Surrogate-model predictions for possibly hypothetical materials (not first-principles results):

We ran ML-r2SCAN on MgTaSiAgO6 (Pmn21) and found that its hole eff. mass is 6 m_e.
When Ba3O2Te (Immm) is calculated with ML-r2SCAN+rVV10, the hole eff. mass is 0.7 m_e.